Within ML-r2SCAN+rVV10, quasi-harmonic to first order, triclinic Li₂₈Zn₇Si₃Sb₁₄As₄ (P1, no. 1) is found to have a r2SCAN-calculated average linear thermal expansivity at room temperature of 20.6 10⁻⁶/K.

Within ML-DFT-r2SCAN, orthorhombic Ga₃Bi₂BO₉ (Fdd2, no. 43) is found to have an orientation-averaged linear expansion coefficient α(300 K) of 6.5 10⁻⁶/K.

Within ML-DFT-r2SCAN, Y2TeS (Cmcm) is found to have an orientation-averaged linear expansion coefficient α(300 K) of 11.9 10⁻⁶/K.

tetragonal Pd₉Cu₂Si (P4/mmm, no. 123) was studied in ML-DFT-r2SCAN, where its orientation-averaged linear expansion coefficient α(300 K) equals 13.2 10⁻⁶/K.

Within ML-DFT-r2SCAN, tetragonal V₅Ti₄ (I4/m, no. 87) is found to have an orientation-averaged linear expansion coefficient α(300 K) of 8.9 10⁻⁶/K.

Within ML-r2SCAN, quasi-harmonic to first order, tetragonal Ti₂CdN (I4/mmm, no. 139) is found to have a r2SCAN-calculated average linear thermal expansivity at room temperature of 9.0 10⁻⁶/K.

Within ML-r2SCAN, quasi-harmonic to first order, monoclinic SrLaAlYO₆ (Pc, no. 7) is found to have a r2SCAN-calculated average linear thermal expansivity at room temperature of 10.0 10⁻⁶/K.

Within ML-r2SCAN, quasi-harmonic to first order, trigonal HfPd₃Re₆Zn₂ (P3m1, no. 156) is found to have a r2SCAN-calculated average linear thermal expansivity at room temperature of 7.3 10⁻⁶/K.

Within ML-r2SCAN, quasi-harmonic to first order, cubic Sr₆Pb₂₃Bi (Fm3̄m, no. 225) is found to have a r2SCAN-calculated average linear thermal expansivity at room temperature of 22.4 10⁻⁶/K.

Within ML-DFT-r2SCAN, cubic Fe₁₅V (Pm3̄m, no. 221) is found to have an orientation-averaged linear expansion coefficient α(300 K) of 11.5 10⁻⁶/K.

Within ML-r2SCAN, quasi-harmonic to first order, rhombohedral LaNiRhGaAs (R3̄m, no. 166) is found to have a r2SCAN-calculated average linear thermal expansivity at room temperature of 11.7 10⁻⁶/K.

hexagonal Sr₅Cr₃O₁₃ (P6₃/m, no. 176) was studied in ML-DFT-r2SCAN, where its orientation-averaged linear expansion coefficient α(300 K) equals 13.2 10⁻⁶/K.

orthorhombic Ca₁₁Ga₆Ag₅Sn₉C₄ (Cmmm, no. 65) was studied in ML-DFT-r2SCAN, where its orientation-averaged linear expansion coefficient α(300 K) equals 14.7 10⁻⁶/K.

Within ML-DFT-r2SCAN, rhombohedral BaPd₂O₂N₂ (R3c, no. 161) is found to have an orientation-averaged linear expansion coefficient α(300 K) of 8.8 10⁻⁶/K.

GeNbO4 (Pc) was studied in ML-r2SCAN, quasi-harmonic to first order, where its r2SCAN-calculated average linear thermal expansivity at room temperature equals 4.7 10⁻⁶/K.

Within ML-r2SCAN+U, cubic Ba₆Si₃S₄O₈ (F23, no. 196) is found to have an orientation-averaged linear expansion coefficient α(300 K) of 13.8 10⁻⁶/K.

Within ML-r2SCAN+rVV10, monoclinic BeAl₄S₇ (C2, no. 5) is found to have an orientation-averaged linear expansion coefficient α(300 K) of 6.4 10⁻⁶/K.

Within ML-DFT-r2SCAN, Sc5Te4S4 (Pm) is found to have an orientation-averaged linear expansion coefficient α(300 K) of 12.8 10⁻⁶/K.

Within ML-DFT-r2SCAN, Ca5MgGe6Pd4 (P213) is found to have an orientation-averaged linear expansion coefficient α(300 K) of 14.2 10⁻⁶/K.

orthorhombic BiYbO₃ (Pnma, no. 62) was studied in ML-DFT-r2SCAN, where its orientation-averaged linear expansion coefficient α(300 K) equals 7.4 10⁻⁶/K.

orthorhombic Ge₁₃Al₃ (Amm2, no. 38) was studied in ML-r2SCAN, quasi-harmonic to first order, where its r2SCAN-calculated average linear thermal expansivity at room temperature equals 6.3 10⁻⁶/K.

Within ML-r2SCAN, quasi-harmonic to first order, orthorhombic PaB₂C (Cmmm, no. 65) is found to have a r2SCAN-calculated average linear thermal expansivity at room temperature of 5.5 10⁻⁶/K.

Within ML-r2SCAN+rVV10, Cd5Te9S6 (P4bm) is found to have an orientation-averaged linear expansion coefficient α(300 K) of 10.7 10⁻⁶/K.

La6MoO12 (R-3) was studied in ML-r2SCAN, quasi-harmonic to first order, where its r2SCAN-calculated average linear thermal expansivity at room temperature equals 9.7 10⁻⁶/K.